Output of a DFT surrogate for materials that may not exist (not calculations)

We ran ML-r2SCAN+rVV10 on a-Hf₀.₄₄In₀.₄₃Al₀.₀₉Si₀.₀₄O₁.₇₄ (remark: a learned potential made the glass) and found that its elastic modulus (E) is 123 GPa.
We ran ML-r2SCAN+rVV10 on amorphous Ga40N37In23 oxide (remark: a learned potential made the glass) and found that its elastic modulus (E) is 77 GPa.
We ran ML-r2SCAN+rVV10 on a-B₀.₅Si₀.₂₄Ti₀.₁₃Ca₀.₁₃O₁.₆₂ (remark: a learned potential made the glass) and found that its elastic modulus (E) is 52.2 GPa.
We ran ML-r2SCAN+rVV10 on a-B₀.₄₁O₀.₀₇H₀.₅₂ (density 1.844 g/cm³) (remark: a learned potential made the glass) and found that its elastic modulus (E) is 116 GPa.
We ran ML-r2SCAN+rVV10 on a-Al₀.₃₄Y₀.₃₄H₀.₃₂ (density 1.558 g/cm³) (remark: a learned potential made the glass) and found that its elastic modulus (E) is 58 GPa.
We ran ML-r2SCAN+rVV10 on a-Bi₀.₆₃Ba₀.₃₇O₁.₃₂ (remark: a learned potential made the glass) and found that its elastic modulus (E) is 33.4 GPa.
When a-Ti₀.₄₆Mg₀.₂₇Mo₀.₁₅N₀.₁₂ is calculated with ML-r²SCAN (remark: a learned potential made the glass; the modulus is about 15% above a fully relaxed glass's), the elastic modulus (E) is 96 GPa.
When amorphous Y31Zr29Mg21Si19 oxide is calculated with ML-r2SCAN+rVV10 (remark: a learned potential made the glass), the elastic modulus (E) is 116 GPa.
When amorphous W49Mg24Si15Al12 oxide is calculated with ML-r2SCAN+rVV10 (remark: a learned potential made the glass), the elastic modulus (E) is 53 GPa.
We ran ML-r²SCAN on Fe₀.₈₁Si₀.₀₄B₀.₁₅ amorphous alloy (remark: a learned potential made the glass; the modulus is about 15% above a fully relaxed glass's) and found that its elastic modulus (E) is 165 GPa.
We ran ML-r2SCAN+rVV10 on amorphous silicon boron oxynitride (B/(Si+B) = 0.32, N/(N+O) = 0.33) (remark: a learned potential made the glass) and found that its elastic modulus (E) is 94 GPa.
When a-Al₀.₅Lu₀.₃₅Ta₀.₁₅O₁.₆₅ is calculated with ML-r2SCAN+rVV10 (remark: a learned potential made the glass), the elastic modulus (E) is 126 GPa.
When a-Ta₀.₁₇Se₀.₂₄S₀.₅₉ is calculated with ML-r2SCAN+rVV10 (remark: a learned potential made the glass), the elastic modulus (E) is 19.8 GPa.
We ran ML-r²SCAN on amorphous Ta44Co35Y21 (remark: a learned potential made the glass; the modulus is about 15% above a fully relaxed glass's) and found that its elastic modulus (E) is 89 GPa.
We ran ML-r2SCAN+rVV10 on a-Mg₀.₅₇Bi₀.₄₃O₁.₂₁ (remark: a learned potential made the glass) and found that its elastic modulus (E) is 72 GPa.
We ran ML-r2SCAN+rVV10 on amorphous aluminum oxynitride (N/(N+O) = 0.56) (remark: a learned potential made the glass) and found that its elastic modulus (E) is 206 GPa.